A fitted model's guesses for possibly hypothetical materials (not first-principles results):

- hexagonal SnTi$_2$C (P6$_3$/mmc, hexagonal), Sn_Ti–Ti_Sn double antisite, charge: 0: ML-r2SCAN meta-GGA energy to exchange two nearby atoms 5.0 eV
- orthorhombic Ta$_2$GaSb$_4$ (Cmcm, orthorhombic), Sb_Ga–Ga_Sb double antisite, charge: 0: ML-r2SCAN+rVV10 energy to exchange two nearby atoms 1.1 eV
- cubic WMn$_7$ (Im$\bar{3}$m, cubic), W_Mn–Mn_W double antisite, charge: 0: ML-r2SCAN meta-GGA energy to exchange two nearby atoms 0.0 eV
- tetragonal BiSc$_4$Si$_3$ (I4/mmm, tetragonal), Bi_Si–Si_Bi double antisite, charge: 0: ML-r2SCAN+rVV10 energy to exchange two nearby atoms 0.5 eV
- cubic Mo$_4$GaTe$_8$ (F$\bar{4}$3m, cubic), Ga_Mo–Mo_Ga double antisite, charge: 0: ML-r2SCAN meta-GGA energy to exchange two nearby atoms 2.7 eV
- Li6V3Fe4Mo6O33 (Pm), V and Li on each other's sites, charge: 0: ML-r2SCAN meta-GGA energy to exchange two nearby atoms 1.7 eV
- Ti2PdP2 (P63/mmc), P and Pd on each other's sites, charge: 0: ML-r2SCAN meta-GGA energy to exchange two nearby atoms 2.1 eV
- monoclinic Ta$_2$Ti$_4$C$_3$P$_3$ (C2/c, monoclinic), Ta_P–P_Ta double antisite, charge: 0: ML-r2SCAN meta-GGA energy to exchange two nearby atoms 5.6 eV
- orthorhombic Y$_2$SrSe$_4$ (Pnma, orthorhombic), Sr_Y–Y_Sr double antisite, charge: 0: ML-r2SCAN meta-GGA energy to exchange two nearby atoms 1.1 eV
- orthorhombic CuSrSbS$_3$ (Pbam, orthorhombic), Cu_Sr–Sr_Cu double antisite, charge: 0: ML-r2SCAN meta-GGA energy to exchange two nearby atoms 2.0 eV
- orthorhombic Al$_8$GeO$_{14}$ (Pmc2$_1$, orthorhombic), Ge_Al–Al_Ge double antisite, charge: 0: ML-r2SCAN meta-GGA energy to exchange two nearby atoms 0.3 eV
- CaGa2SiN4 (I-42m), Ga and Ca on each other's sites, charge: 0: ML-r2SCAN meta-GGA energy to exchange two nearby atoms 2.2 eV
- rhombohedral Nb$_6$CaGe$_{10}$C$_6$ (R3, rhombohedral), Nb_Ge–Ge_Nb double antisite, charge: 0: ML-r2SCAN meta-GGA energy to exchange two nearby atoms 3.4 eV
- orthorhombic RuInO$_3$ (Pnma, orthorhombic), In_Ru–Ru_In double antisite, charge: 0: ML-r2SCAN meta-GGA energy to exchange two nearby atoms 1.7 eV
- GdLu3S2O4 (Cmc21), O and S on each other's sites, charge: 0: ML-r2SCAN meta-GGA energy to exchange two nearby atoms 3.0 eV
- monoclinic Cu$_2$SiO$_3$ (Cc, monoclinic), Cu_Si–Si_Cu double antisite, charge: 0: ML-r2SCAN meta-GGA energy to exchange two nearby atoms 3.1 eV
- orthorhombic Ti$_4$C$_2$S (Cmcm, orthorhombic), C_Ti–Ti_C double antisite, charge: 0: ML-r2SCAN meta-GGA energy to exchange two nearby atoms 9.9 eV
- Al2AsP (I-42d), As and Al on each other's sites, charge: 0: ML-r2SCAN meta-GGA energy to exchange two nearby atoms 3.2 eV
- monoclinic RhNi$_5$Se$_{12}$ (C2/m, monoclinic), Rh_Ni–Ni_Rh double antisite, charge: 0: ML-r2SCAN meta-GGA energy to exchange two nearby atoms 0.2 eV
- orthorhombic NiFe$_3$P$_2$ (Pmm2, orthorhombic), P_Fe–Fe_P double antisite, charge: 0: ML-r2SCAN meta-GGA energy to exchange two nearby atoms 2.9 eV
- MgPd2Ga5 (Immm), Ga and Pd on each other's sites, charge: 0: ML-r2SCAN meta-GGA energy to exchange two nearby atoms 0.8 eV
- C15 Ni$_2$Gd, Gd_Ni–Ni_Gd double antisite, charge: 0: ML-r2SCAN meta-GGA energy to exchange two nearby atoms 2.6 eV
- tetragonal TaNiO$_4$ (I4$_1$md, tetragonal), Ta_Ni–Ni_Ta double antisite, charge: 0: ML-r2SCAN meta-GGA energy to exchange two nearby atoms 0.3 eV
- cubic WMnCa$_2$O$_6$ (Fm$\bar{3}$m, cubic), Mn_W–W_Mn double antisite, charge: 0: ML-r2SCAN+U energy to exchange two nearby atoms 2.6 eV